# Surrogate-model predictions for known or invented materials (not first-principles results)

crystal, theory, remark, result
CaPdF6 (01-12) on top of HoNiSb (110), ML-r2SCAN+rVV10, this method failed a lab check, work per unit area to separate the interface into two free surfaces 3.78 J/m²
Co3Te4 bilayer, ML-r2SCAN+rVV10, this method failed a lab check, energy per unit area required to separate the layers 0.558 J/m²